# Surrogate-model predictions for materials that may not exist

[ML-r2SCAN+rVV10] In (101)/pseudobrookite-type Ta₃N₅ (011) stack (remark: this method failed a lab check): work of separation = 0.82 J/m²
[ML-r2SCAN+rVV10] CuPd (110)/Al-terminated 211 MAX-type V₂AlC (0001) stack (remark: this method failed a lab check): work of separation = 3.98 J/m²
[ML-r2SCAN+rVV10] Tl(0001) on NiSi(111) (MnP structure) (remark: this method failed a lab check): work of separation = 1.47 J/m²
[ML-r2SCAN+rVV10] Rh(111) on TaN-ended TaN(11−21) (ε-TaN structure) (remark: this method failed a lab check): work of separation = 3.96 J/m²
[ML-r2SCAN+rVV10] Ce (001)/rhombohedral oxyfluoride-type YOF (0001) stack (remark: this method failed a lab check): work of separation = 0.61 J/m²
[ML-r2SCAN+rVV10] CuZn (110)/C-terminated ζ-Fe2N-type W₂C (110) stack (remark: this method failed a lab check): work of separation = 2.49 J/m²
[ML-r2SCAN+rVV10] Ir (001)/Al-terminated aluminium diboride-type AlB₂ (101̄4) stack (remark: this method failed a lab check): work of separation = 4.77 J/m²
[ML-r2SCAN+rVV10] Tl(0001) on IrSi(011) (MnP structure) (remark: this method failed a lab check): work of separation = 1.54 J/m²
[ML-r2SCAN+rVV10] Mo(110) on La-ended La2SiO5(010) (X1 oxyorthosilicate structure) (remark: this method failed a lab check): work of separation = 1.34 J/m²
[ML-r2SCAN+rVV10] Pt(001) on CaTiO3(001) (orthorhombic perovskite structure) (remark: this method failed a lab check): work of separation = 1.26 J/m²
[ML-r2SCAN+rVV10] CuAu (101)/rock salt-type ZrC (110) stack (remark: this method failed a lab check): work of separation = 3.08 J/m²
[ML-r2SCAN+rVV10] Mg (0001)/rock salt-type CaO (001) stack (remark: this method failed a lab check): work of separation = 0.54 J/m²
[ML-r2SCAN+rVV10] Bi (0001)/Mn5Si3-type Ti₅Si₃ (101̄0) stack (remark: this method failed a lab check): work of separation = 1.27 J/m²
[ML-r2SCAN+rVV10] CoAl (110)/TiO₂ (110) (rutile type) stack (remark: this method failed a lab check): work of separation = 1.44 J/m²
[ML-r2SCAN+rVV10] Ag(111) on VSi2(11−21) (C40 structure) (remark: this method failed a lab check): work of separation = 2.06 J/m²
[ML-r2SCAN+rVV10] CuZn (110)/C (0001) (graphite type) stack (remark: this method failed a lab check): work of separation = 0.38 J/m²
[ML-r2SCAN+rVV10] Cu (001)/baryte-type BaSO₄ (100) stack (remark: this method failed a lab check): work of separation = 0.52 J/m²
[ML-r2SCAN+rVV10] Bi (0001)/γ-LiAlO2-type LiAlO₂ (100) stack (remark: this method failed a lab check): work of separation = 0.25 J/m²
[ML-r2SCAN+rVV10] Ba (110)/anti-rutile-type Ti₂N (111) stack (remark: this method failed a lab check): work of separation = 1.31 J/m²
[ML-r2SCAN+rVV10] Tl(0001) on Ta-ended Ta2N(10−11) (ε-Fe2N structure) (remark: this method failed a lab check): work of separation = 2.44 J/m²
[ML-r2SCAN+rVV10] Ir(001) on BaF2(110) (fluorite structure) (remark: this method failed a lab check): work of separation = 0.56 J/m²
[ML-r2SCAN+rVV10] Ag (111)/B-type pentoxide-type Nb₂O₅ (100) stack (remark: this method failed a lab check): work of separation = 0.66 J/m²
[ML-r2SCAN+rVV10] RuAl(110) on SnO2(101) (rutile structure) (remark: this method failed a lab check): work of separation = 2.58 J/m²
[ML-r2SCAN+rVV10] V(110) on VB(101) (CrB structure) (remark: this method failed a lab check): work of separation = 5.43 J/m²
[ML-r2SCAN+rVV10] Mo (110)/Si₃N₄ (101̄0) (β-silicon nitride type) stack (remark: this method failed a lab check): work of separation = 3.38 J/m²
[ML-r2SCAN+rVV10] Be (0001)/zircon-type HfSiO₄ (101) stack (remark: this method failed a lab check): work of separation = 1.05 J/m²
[ML-r2SCAN+rVV10] Ga(010) on YF3(010) (β-YF3 structure) (remark: this method failed a lab check): work of separation = 0.24 J/m²
[ML-r2SCAN+rVV10] CuPd (110)/scheelite-type SrMoO₄ (112) stack (remark: this method failed a lab check): work of separation = 0.78 J/m²
[ML-r2SCAN+rVV10] Ta (110)/rutile-type SnO₂ (110) stack (remark: this method failed a lab check): work of separation = 3.52 J/m²
[ML-r2SCAN+rVV10] Pb (001)/fluorite-type SrF₂ (111) stack (remark: this method failed a lab check): work of separation = 0.26 J/m²
[ML-r2SCAN+rVV10] Ni (001)/B-terminated aluminium diboride-type ScB₂ (112̄1) stack (remark: this method failed a lab check): work of separation = 4.89 J/m²
[ML-r2SCAN+rVV10] Mg (0001)/tugarinovite-type WO₂ (111) stack (remark: this method failed a lab check): work of separation = 1.57 J/m²